ML-hybrid DFT (HSE06) gives SiAs2S5 (C2) an optical polarizability of 27.7 Å³ per formula unit.

ML-hybrid DFT (HSE06) predicts that Li2Ag4I3Cl3 (P-1) has a predicted min. direct gap of 3.20 eV.

ML-DFT (r2SCAN) gives Ba2Pd3CoGa4 (I41/a) a ratio of bulk to shear moduli (K/G) of 3.25.

ML-DFT (r2SCAN) gives NiAuBi2 (P-3m1) a localised surface plasmon Q factor (−ε_1/ε_2) for 633 nm light of 0.40.

ML-DFT (r2SCAN) predicts that TiCuIr2 (Fm-3m) has a fraction of incident sunlight absorbed by an opaque specimen of 40.4 %.

ML-DFT (r2SCAN) gives Ca3Ru4Ga4 (I-43m) a longitudinal wave speed c_L of 5.09 km s⁻¹.

ML-DFT (r2SCAN) predicts that TiNi2Ga6 (P6/mmm) has a reflectance at 550 nm of 56.0 %.

ML-r²SCAN+rVV10 gives BaLi3S6F8 (C2/m) a predicted min. direct gap of 0.80 eV.